About these data: all values are estimated by a machine-learned model of the named method and are neither calculated nor measured. Some random noise has been added.

The ML-HSE06 result for the binding energy (positive if they attract) (between neutral defects) of the (Ru_Ge + H_i) complex in diamond-cubic Ge is about 1.57 eV.
Next is H on Si's site next to interstitial Cr in zinc-blende SiGe (F-43m, an ordered alloy), where ML-HSE06 puts the binding energy (positive if they attract) (between neutral defects) at about 2.9 eV.
This section concerns Ru on Si's site next to interstitial Pt in zinc-blende SiGe (F-43m, an ordered alloy), whose complex binding energy for neutral defects (positive means attraction) in ML-HSE06 is 1.21 eV.
Going by ML-HSE06, the binding energy for neutral pair from neutral constituents (positive means attraction) for the barium–aluminum complex (BaGe–AlSi) in zinc blende GeSi (an ordered alloy) should be 0.4 eV.
Next is the vacancy-dopant cluster P3V in Ge (remark: all defects neutral), where ML-HSE06 puts the total binding energy at 4.3 eV.
Entry for a single InV defect in diamond cubic Si (Fd-3m) with an interstitial gold atom attached: ML-HSE06 interstitial binding energy (relative to the existing neutral cluster and a distant neutral interstitial, positive if bound) = 4.5 eV.
ML-HSE06 puts the binding energy for neutral pair from neutral constituents (energy released on pairing) for Re on Si's site next to interstitial Cl in diamond cubic Si (Fd-3m) at 1.24 eV.
The table lists the ML-HSE06 complex binding energy for neutral defects (energy cost of separating the pair) for Ru(Si)-La(Si) in zinc-blende Si0.5Ge0.5 (No. 216, ordered alloy phase) as 0.8 eV.
Within the ML-HSE06 approximation, the stepwise interstitial binding energy for the complex formed when the O_i defect joins a vacancy with three S on neighbouring lattice sites in diamond cubic Si (remark: all defects neutral) takes the value 1.3 eV.
For Cr on Ge's site next to interstitial Ni in diamond-cubic Ge (Fd-3m), the pairing energy for neutral defects (positive = bound) at the ML-HSE06 level of theory is 1.53 eV.
The table lists the ML-HSE06 Eb (neutral pair from neutral constituents, positive if bound) for a Sb-for-Ge substitution adjacent to an Y-for-Ge substitution (Sb_Ge–Y_Ge) in zinc-blende SiGe (an ordered alloy) as about 1.0 eV.
According to ML-HSE06, the binding energy (positive if they attract) (between neutral defects) for a Cu interstitial paired with a substitutional La dopant (Cu$_\text{i}$–La$_\text{Ge}$) in α-Ge equals 2.2 eV.
ML-HSE06 | H on Ge's site next to O on Si's site in zinc-blende SiGe (F-43m, an ordered alloy) | association energy (neutral defects, isolated defects minus complex) | about 2.1 eV
Note that the ML-HSE06 binding energy (positive if they attract) (between neutral defects) for a nearest-neighbor Fe_Si–Pt_Si pair in diamond cubic Si is 0.89 eV.
For the stepwise interstitial binding energy of one silver atom in an interstitial position added to the Zn3V cluster in germanium (Ge) (remark: all defects neutral), ML-HSE06 yields about 2.66 eV.
The ML-HSE06 functional places the total binding energy for a vacancy decorated with two Ga and one As on adjacent substitutional sites in diamond-cubic Ge (Fd-3m) (remark: all defects neutral) at about 2.9 eV.
